Estimated by a model fitted to DFT

tetragonal La2O2Te (101)/tetragonal PrOCl (001) by ML-predicted r2SCAN+rVV10 -> ideal work of separation 0.33 J/m2
cubic Pt (111)/cubic PbS (100) by ML-predicted r2SCAN+rVV10 (remark: this method failed a lab check: work of separation) -> ideal work of separation 1.85 J/m2
monoclinic ScTaO4 (010)/tetragonal Ba2ZrS4 (001) by ML-predicted r2SCAN+rVV10 -> ideal work of separation 1.2 J/m2
tetragonal CuAl2 (101)/cubic TiC (100) by ML-predicted r2SCAN+rVV10 -> ideal work of separation 2.4 J/m2